ML estimates (not first-principles results):

Within ML-DFT-r2SCAN, Ti6Nb5Al5Zn2 [P4/mmm] is found to have an E_f of -0.27 eV per atom.
amorphous Co46La45Ta9 oxynitride with 23% N was studied in ML-r2SCAN with HSE06's shift (remark: a learned potential made the glass; this method failed a lab check), where its estimated Tauc gap energy ET equals 3.44 eV.
the TiGa3–GaN(0001) interface was studied in ML-DFT-r2SCAN, where its interfacial energy equals 0.66 J/m^2.
LaRuAl3 [Pm-3m] was studied in ML-DFT-r2SCAN, where its rigidity modulus equals 63 GPa.